These calculated values have been blurred a little, so none is exact

approximate HSE run on 4H-SiC, F_C–Sc_Si finished: binding energy Eb (isolated defects minus complex) for (F_C–Sc_Si)[-] from F_C[0] + Sc_Si[-] = 1.85 eV
approximate HSE run on o-HfO2 (#29), Sr_Hf–H_i finished: binding energy Eb (isolated defects minus complex) for EF = Ev + Eg/2 = 0.92 eV